crystal & symmetry & functional & remark & result \\
\hline
RbF & Cmcm, No. 63 & ML-hybrid DFT (HSE06) & - & high-frequency dielectric constant ε_∞ 2.05 \\
C9H8FCoN3O3 & Cc, No. 9 & ML-r2SCAN+rVV10 & - & incompressibility 24.0 GPa \\
Ca3Ta8HgP4S8 & P3, No. 143 & ML-DFT (r2SCAN) & without LO-TO splitting & highest Γ-point phonon frequency 444 cm^-1 \\
GaAsP (P fraction 0.0625)/Ge interface, strained to Al0.375Ga0.625As (001) & - & ML-HSE06 + spin-orbit coupling & this method failed a lab check & conduction band offset of Ge with respect to GaAs0.9375P0.0625 -0.03 eV \\